| formula | method | remark | result |
|---|---|---|---|
| BiPO<sub>4</sub>(0001) on a monoclinic BiVO<sub>4</sub>(010) substrate, lattice match 3 | ML-r2SCAN+rVV10 with HSE06 band edges | - | valence band lineup (BiPO<sub>4</sub> measured from BiVO<sub>4</sub>) -0.32 eV |
| GaS(0001) on a KTbS<sub>2</sub>(0001) substrate | ML-r2SCAN+rVV10 with HSE06 band edges | 4f levels left out | valence band lineup (GaS measured from KTbS<sub>2</sub>) -1.91 eV |
| I-42m Zr3GeO8(001) on I41/a BaWO4(101) | ML-r2SCAN+rVV10 with HSE06 band edges | - | valence band lineup (Zr<sub>3</sub>GeO<sub>8</sub> measured from BaWO<sub>4</sub>) -0.20 eV |
| Sc<sub>2</sub>Se<sub>3</sub>(001) on a GaBO<sub>3</sub>(10-11) substrate | ML-r2SCAN+rVV10 with HSE06 band edges | - | valence band lineup (Sc<sub>2</sub>Se<sub>3</sub> measured from GaBO<sub>3</sub>) 3.62 eV |
| P63/m LaBr3(10-10) on I-4 Cu2ZnSnS4(001) | ML-r2SCAN+rVV10 with HSE06 band edges | - | valence band lineup (LaBr<sub>3</sub> measured from Cu<sub>2</sub>ZnSnS<sub>4</sub>) -2.34 eV |
| F-43m SiC(100) on Fd-3m CoCr2O4(100) | ML-r2SCAN+rVV10 with HSE06 band edges | - | valence band lineup (SiC measured from CoCr<sub>2</sub>O<sub>4</sub>) 0.75 eV |
| Fm-3m LiI(100) on Fm-3m Li2Se(110) | ML-r2SCAN+rVV10 with HSE06 band edges | - | valence band lineup (LiI measured from Li<sub>2</sub>Se) -0.48 eV |
| cubic ZnS(110) on a V<sub>2</sub>O<sub>5</sub>(001) substrate | ML-r2SCAN+rVV10 with HSE06 band edges | - | valence band lineup (ZnS measured from V<sub>2</sub>O<sub>5</sub>) 2.17 eV |
| Xe(110) on an InN(0001)A substrate | ML-r2SCAN+rVV10 with HSE06 band edges | - | valence band lineup (Xe measured from InN) -2.54 eV |
| R-3m RbDyO2(10-14) on I-42m Cu2HgSiTe4(001) | ML-r2SCAN+rVV10 with HSE06 band edges | 4f levels left out | valence band lineup (RbDyO<sub>2</sub> measured from Cu<sub>2</sub>HgSiTe<sub>4</sub>) -1.85 eV |
| XeF<sub>2</sub>(101) on a RbLuO<sub>2</sub>(0001) substrate | ML-r2SCAN+rVV10 with HSE06 band edges | - | valence band lineup (XeF<sub>2</sub> measured from RbLuO<sub>2</sub>) -2.55 eV |
| trigonal La<sub>2</sub>O<sub>3</sub>(0001) on a Ho<sub>2</sub>O<sub>2</sub>Se(0001) substrate, lattice match 2 | ML-r2SCAN+rVV10 with HSE06 band edges | 4f levels left out | valence band lineup (La<sub>2</sub>O<sub>3</sub> measured from Ho<sub>2</sub>O<sub>2</sub>Se) -2.10 eV |
| Xe(110) on a rhombohedral MoS<sub>2</sub>(0001) substrate, lattice match 2 | ML-r2SCAN+rVV10 with HSE06 band edges | - | valence band lineup (Xe measured from MoS<sub>2</sub>) -2.35 eV |
| Ta<sub>2</sub>O<sub>5</sub>(100) on a cubic C(111) substrate | ML-r2SCAN+rVV10 with HSE06 band edges | - | valence band lineup (Ta<sub>2</sub>O<sub>5</sub> measured from C) -1.94 eV |
| Cs<sub>2</sub>O(10-14) on a Cu<sub>3</sub>NbSe<sub>4</sub>(110) substrate | ML-r2SCAN+rVV10 with HSE06 band edges | - | valence band lineup (Cs<sub>2</sub>O measured from Cu<sub>3</sub>NbSe<sub>4</sub>) 0.89 eV |
| BaCu<sub>2</sub>S<sub>2</sub>(100) on a BAs(110) substrate | ML-r2SCAN+rVV10 with HSE06 band edges | - | valence band lineup (BaCu<sub>2</sub>S<sub>2</sub> measured from BAs) -0.28 eV |
| P42/mnm SnO2(101) on Fd-3m C(110) | ML-r2SCAN+rVV10 with HSE06 band edges | - | valence band lineup (SnO<sub>2</sub> measured from C) -1.46 eV |
| Ge(110) on a RbSmS<sub>2</sub>(0001) substrate | ML-r2SCAN+rVV10 with HSE06 band edges | 4f levels left out | valence band lineup (Ge measured from RbSmS<sub>2</sub>) 0.39 eV |
| Fd-3m MgSc2S4(110) on P63/mmc Na3P(0001) | ML-r2SCAN+rVV10 with HSE06 band edges | - | valence band lineup (MgSc<sub>2</sub>S<sub>4</sub> measured from Na<sub>3</sub>P) -2.02 eV |
| MnTe(0001) on a WSe<sub>2</sub>(0001) substrate | ML-r2SCAN+rVV10 with HSE06 band edges | - | valence band lineup (MnTe measured from WSe<sub>2</sub>) -0.53 eV |
| CaZn<sub>2</sub>P<sub>2</sub>(10-11) on a BeS(110) substrate | ML-r2SCAN+rVV10 with HSE06 band edges | - | valence band lineup (CaZn<sub>2</sub>P<sub>2</sub> measured from BeS) 2.46 eV |
| BiI3 (0001) deposited on Ag2BaSnSe4 (010) | ML-r2SCAN+rVV10 with HSE06 band edges | - | valence band lineup (BiI<sub>3</sub> measured from Ag<sub>2</sub>BaSnSe<sub>4</sub>) -1.77 eV |
| BaI<sub>2</sub>(100) on a monoclinic Ga<sub>2</sub>O<sub>3</sub>(100) substrate | ML-r2SCAN+rVV10 with HSE06 band edges | - | valence band lineup (BaI<sub>2</sub> measured from Ga<sub>2</sub>O<sub>3</sub>) 1.17 eV |
| ZnPdF<sub>6</sub>(01-12) on a PbBr<sub>2</sub>(001) substrate | ML-r2SCAN+rVV10 with HSE06 band edges | - | valence band lineup (ZnPdF<sub>6</sub> measured from PbBr<sub>2</sub>) -2.97 eV |
| AlP(100) on a Te(10-10) substrate | ML-r2SCAN+rVV10 with HSE06 band edges | - | valence band lineup (AlP measured from Te) -1.38 eV |
| GaF<sub>3</sub>(01-12) on an InP(111)B substrate | ML-r2SCAN+rVV10 with HSE06 band edges | - | valence band lineup (GaF<sub>3</sub> measured from InP) -5.99 eV |
| KI(100) on a cubic La<sub>2</sub>O<sub>3</sub>(110) substrate | ML-r2SCAN+rVV10 with HSE06 band edges | - | valence band lineup (KI measured from La<sub>2</sub>O<sub>3</sub>) -0.10 eV |
| Sr<sub>3</sub>SiO(010) on a Se(10-10) substrate | ML-r2SCAN+rVV10 with HSE06 band edges | - | valence band lineup (Sr<sub>3</sub>SiO measured from Se) 0.68 eV |
| WS<sub>2</sub>(0001) on a SnS<sub>2</sub>(0001) substrate, lattice match 2 | ML-r2SCAN+rVV10 with HSE06 band edges | - | valence band lineup (WS<sub>2</sub> measured from SnS<sub>2</sub>) 1.78 eV |
| BiOCl(001) on a BaWO<sub>4</sub>(001) substrate | ML-r2SCAN+rVV10 with HSE06 band edges | - | valence band lineup (BiOCl measured from BaWO<sub>4</sub>) -0.16 eV |
| GaSe(0001) (P6<sub>3</sub>/mmc) on a RbYS<sub>2</sub>(0001) substrate | ML-r2SCAN+rVV10 with HSE06 band edges | - | valence band lineup (GaSe measured from RbYS<sub>2</sub>) -1.35 eV |
| Fm-3m NaF(100) on R3m InSe(0001) | ML-r2SCAN+rVV10 with HSE06 band edges | - | valence band lineup (NaF measured from InSe) -2.86 eV |